Rough figures, taken from calculations and perturbed at random

W on Hf's site next to interstitial H in monoclinic HfO2 (P21/c) was studied in approximate hybrid DFT (HSE06), where its binding energy (positive if they attract) (W_Hf(0) + H_i(+1) → W_Hf–H_i(+1)) equals -0.43 eV.
Within approximate hybrid DFT (HSE06), the lithium–tin complex (Li_Ga–Sn_Ga) in wurtzite gallium(III) nitride (P63mc, No. 186) is found to have a binding energy (positive if they attract) (Fermi level at the valence band's top) of 0.34 eV.